RbAu3Cu2 (Pnma), (100) surface by ML-r2SCAN meta-GGA → vacuum work function 3.1 eV
PbIrO2Cl (Cmcm) by ML-r2SCAN meta-GGA → hole effective mass m_h* 1.3 mₑ
LaGeAsO6 (P312) by ML-r2SCAN meta-GGA → optical dielectric constant 3.7
Cmcm TiSi2(010) on Ibam Ba2ZnSb2(010) by ML-r²SCAN+rVV10 with HSE06 band edges (remark: this method failed a lab check) → electron barrier height 0.2 eV
BaMg2(AsO4)2 (P21/c) by ML-r2SCAN meta-GGA → static relative permittivity 7
1L GaS/AuAl2(111) by ML-r²SCAN+rVV10 with HSE06 band edges (remark: this method failed a lab check) → electron barrier height 0.6 eV
ZnV3O7 (Pnma) by ML-r2SCAN meta-GGA (remark: without LO-TO splitting) → highest phonon wavenumber at q = 0 (without LO–TO splitting) 1008 1/cm
Ta26Si3C2 (Amm2), (010) surface by ML-r2SCAN meta-GGA → vacuum work function 4.1 eV
ThSi2 (I41/amd), (001) surface by ML-r2SCAN meta-GGA → vacuum work function 4.4 eV
amorphous Zn5As24S71 by ML-r²SCAN+rVV10 (remark: a learned potential made the glass) → density ρ 2.8 g/cm^3
CdBi2Se4 (R-3m) by ML-r²SCAN+rVV10 → m_e* 0.21 mₑ
ScAg on an InAlAs2(001) substrate by ML-r²SCAN with HSE06 band edges (remark: this method failed a lab check) → electron barrier height 0.3 eV
BaTiO3/BaZr0.5Ti0.5O3 heterojunction on a (001) LaInO3 substrate by an ML model of a dielectric-dependent hybrid+SOC (remark: this method failed a lab check) → valence band offset of BaTiO3 with respect to BaZr0.5Ti0.5O3 0.4 eV
CsBaBiCl6 (P-31c) by ML-r²SCAN+rVV10 → shear modulus 5 GPa
Sr4CaO5 (I4/m), Hf on Ca's site by ML-r²SCAN with HSE06 band edges (remark: further charges may be stable) → (0/+) level relative to the valence band maximum 4.8 eV
amorphous (ZnO)0.473(SnO2)0.429(B2O3)0.099 by ML-r²SCAN+rVV10 (remark: a learned potential made the glass) → density ρ 5.6 g/cm^3
a-Nd0.7Zr0.3O1.65–GaN interface by ML-r²SCAN with hybrid band edges (remark: a learned potential made the glass; this method failed a lab check; 4f levels left out) → electron tunneling barrier 1.6 eV
Ba3Gd2N6O2 (P63/m) by ML-r2SCAN meta-GGA → m_e* 1.0 mₑ
Nd8Cu3O16 (P1) by ML-HSE06 hybrid DFT → optical dielectric constant 5.7
crystalline Ru3ZrC4 on an a-Al2O3 substrate by ML-r2SCAN meta-GGA (remark: a learned potential made the glass) → ideal work of separation with unrelaxed surfaces 1.7 J/m²
fluorite-type PrH2(111) contact to cubic Cu3NbS4(110) by ML-r²SCAN+rVV10 with HSE06 band edges (remark: this method failed a lab check; 4f levels left out) → electron barrier height 0.5 eV
amorphous Si64Al23La13 oxide by ML-HSE06 hybrid DFT (remark: a learned potential made the glass) → predicted band gap E_g including band-tail states 5.7 eV
BaV5P5O17 (P3) by ML-r²SCAN+U → m_e* 1.3 mₑ
SrZr0.25Sn0.75O3/LaSc0.5Y0.5O3 on Ba0.5Ca0.5Hf0.75Ge0.25O3(001) by an ML model of a dielectric-dependent hybrid+SOC (remark: this method failed a lab check) → valence band offset of SrZr0.25Sn0.75O3 with respect to LaSc0.5Y0.5O3 -0.7 eV
amorphous Hf0.93Si0.04Zr0.03O1.687N0.209 by ML-r²SCAN+rVV10 (remark: a learned potential made the glass) → density ρ 9.3 g/cm^3
ErAu on AlSb(001) by ML-r²SCAN with HSE06 band edges (remark: this method failed a lab check; 4f levels left out) → electron barrier height 0.7 eV
amorphous (SiO2)0.519(B2O3)0.193(Al2O3)0.185(P2O5)0.104 by ML-r2SCAN meta-GGA (remark: a learned potential made the glass) → static dielectric constant 4.2
SrTi6Ga7PdAu3 (I4mm) by ML-r2SCAN meta-GGA → K_0 110 GPa
ordered ZnGe0.5Si0.5N2 (I-4), neutral silicon monovacancy, Si-rich chemical potentials by ML-r2SCAN meta-GGA → formation energy 10.3 eV
a-La0.8Si0.2O1.16N0.29–GaN interface by ML-r²SCAN with hybrid band edges (remark: a learned potential made the glass; this method failed a lab check) → electron tunneling barrier 1.5 eV
Zr3InC (Pm-3m) by ML-r²SCAN, from the Fermi surface → mean intraband plasma frequency 3.4 eV
amorphous (Bi2O3)0.504(BaO)0.496 by ML-r²SCAN+rVV10 (remark: a learned potential made the glass) → formation energy -1.8 eV per atom